Estimates, from a fitted model

# ML-estimated Debye temperature [kelvin]; ML-estimated formation energy [eV/atom]; ML-estimated elastic modulus [GPa]
RbSb2Ru2: 190 -0.29 56
Ge3Si2Te6: 170 -0.14 33.5
CePr3: 140 -0.06 38.4
P3Rb5Sn: 160 -0.51 22.3
Na2AlH4BrO4: 360 -1.82 41.4
Nb7Pb3O15: 320 -2.43 145
PdCd2: 210 -0.35 71
MnGaPd: 280 -0.50 112
Ir4Re2Te8: 180 -0.17 75
BaLiO2: 330 -2.30 84
HoNbTiVZr: 220 -0.05 84
Sc5P3S9: 330 -1.59 75
Ba3Cr2RuS9: 250 -1.42 56
Ti2Zn: 410 -0.16 140
P4/mbm Mn2.15Ir5B1.96Ge0.04: 290 -0.34 266
TlTe3: 130 -0.12 30.0